Estimates from a network trained on simulations:

CsRb2Ni3F9 (space group Cmcm) was studied in ML-r2SCAN+rVV10, where its shear elastic modulus equals 30.2 GPa. Within ML-r2SCAN with HSE06's shift, amorphous B58Si42 oxide (remark: a learned potential made the glass; this method failed a lab check) is found to have an estimated Tauc gap energy ET of 8.20 eV. GdInO3 (space group P63/mmc) was studied in ML-r²SCAN, where its enthalpy of formation equals -2.78 eV atom⁻¹. the gallium arsenide–InAlP (In content 50%) heterointerface, coherently strained to (001)-oriented Si was studied in ML-HSE06 + SOC (remark: this method failed a lab check), where its conduction-band offset (In0.5Al0.5P minus GaAs) equals -0.12 eV. A vacant N site in hexagonal B16 Mg1 N16 (space group #187) was studied in ML-HSE (remark: further charges may be stable), where its (1+/0) donor level above the valence band equals 2.02 eV. monoclinic As2 Ba1 F8 (space group #12) was studied in ML-r2SCAN+rVV10, where its effective hole mass equals 3.6 m_0. the In0.1875Ga0.8125As0.9375P0.0625–gallium arsenide heterointerface, coherently strained to (001)-oriented GaAs0.8125Sb0.1875 was studied in ML-HSE06 + SOC (remark: this method failed a lab check), where its valence-band offset (In0.1875Ga0.8125As0.9375P0.0625 minus GaAs) equals -0.05 eV. BaBi2Ga2O7 (space group C2) was studied in ML-HSE, where its estimated band-gap energy equals 4.38 eV. monoclinic La2 Mg1 Ru1 S6 (space group #14) was studied in ML-PBEsol+U, where its low-frequency dielectric constant equals 23.4. Within ML-r²SCAN, amorphous Ti70Ni14Si9Nb7 (remark: a learned potential made the glass; the modulus is about 15% above a fully relaxed glass's) is found to have an E of 110 GPa. non-crystalline 29Al2O3-45.2HfO2-25.8ZrO2 (mol%) was studied in ML-r2SCAN+rVV10 (remark: a learned potential made the glass), where its gravimetric density equals 6.24 g/cm³. non-crystalline 25Al2O3-46.2HfO2-28.7ZrO2 (mol%) was studied in ML-r2SCAN with HSE06's shift (remark: a learned potential made the glass; this method failed a lab check), where its estimated Tauc gap energy ET equals 5.46 eV. MnPS3 (space group R-3) was studied in ML-PBEsol+U, where its ion-clamped dielectric constant equals 6.29. orthorhombic Gd3 I3 K1 N1 O2 (space group #69) was studied in ML-r2SCAN+rVV10, where its shear elastic modulus equals 19.2 GPa. a-Ti66Ta34 was studied in ML-r2SCAN with HSE06's shift (remark: a learned potential made the glass; this method failed a lab check), where its estimated Tauc gap energy ET equals 2.83 eV. orthorhombic Ni1 Ru1 Ta1 (space group #62) was studied in ML-r2SCAN, quasi-harmonic to first order, where its mean linear thermal expansion coefficient at room temperature from r2SCAN equals 7.6 ×10⁻⁶ K⁻¹. trigonal Cr3 Mg4 Mn8 Ni12 Sn1 (space group #157) was studied in ML-r²SCAN, where its enthalpy of formation equals -0.15 eV atom⁻¹. Within ML-r2SCAN+U, trigonal F6 Fe1 Hg1 Na1 (space group #163) is found to have an estimated band-gap energy of 3.26 eV. Within ML-HSE06 + SOC, the In0.3125Al0.6875As0.125Sb0.875–InAlSb (In content 68.75%) heterointerface, coherently strained to (001)-oriented In0.5Al0.5Sb (remark: this method failed a lab check) is found to have a conduction-band offset (In0.6875Al0.3125Sb minus In0.3125Al0.6875As0.125Sb0.875) of -0.25 eV. Within ML-r²SCAN, the (010) surface of Mn2GeO5 (space group Pnnm) is found to have an ionization potential of 6.74 eV. Within ML-r2SCAN+rVV10 with HSE06 band edges, Cmc21 Ge2ON2(100) on Fm-3m NaF(100) is found to have a valence-band offset (Ge2ON2 minus NaF) of -0.17 eV. Within ML-r2SCAN+rVV10, amorphous C35N17Si25B23 at 2.426 g/cm³ (remark: a learned potential made the glass) is found to have a formation energy relative to the pure elements of -0.04 eV atom⁻¹. a stack of two MgIn2Se4 monolayers was studied in ML-r2SCAN+rVV10 (remark: this method failed a lab check), where its separation work equals 0.256 J/m2. a-W85Ti15 was studied in ML-r²SCAN (remark: a learned potential made the glass; the modulus is about 15% above a fully relaxed glass's), where its E equals 204 GPa. Within ML-HSE, Ge vacancy in SrGe4O9 (space group P-1) (remark: further charges may be stable) is found to have a (0/1−) acceptor level above the valence band of 2.52 eV. Fm-3m ScS(100) on C2/m MgV2O6(001) was studied in ML-r2SCAN+rVV10 with HSE06 band edges (remark: this method failed a lab check), where its φBn equals 0.47 eV. Within ML-r²SCAN, a (01-1)-oriented triclinic Ag3 As1 O13 S3 surface (space group #2) is found to have an ionization potential of 7.04 eV. Within ML-r²SCAN, a (001)-oriented orthorhombic Ag1 S3 Ta1 surface (space group #62) is found to have an ionization potential of 5.90 eV. Within ML-r2SCAN+rVV10, the (100) surface of Sr2MgAsP (space group Cmc21) (from the bulk band edges) is found to have an ionization potential of 3.92 eV. Within ML-r2SCAN+rVV10, orthorhombic La1 Sb1 Y2 (space group #63) is found to have an estimated band-gap energy of 0.00 eV. TbDy2Si2 (space group I4/mmm) was studied in ML-r²SCAN, where its bulk modulus B equals 76 GPa. Within ML-r²SCAN, amorphous B58Mo42 oxide (remark: a learned potential made the glass) is found to have an εs of 7.36.